## Nb5NiPt4 (Pm)
ML-r²SCAN results
cohesive energy (E_coh): 6.56 eV/atom

## Pb2MgSe3 (Ccce)
ML-r²SCAN+rVV10 shifted to the HSE06 gap results
photovoltaic efficiency limit of a 0.5 μm film from direct optical transitions: 18.0 %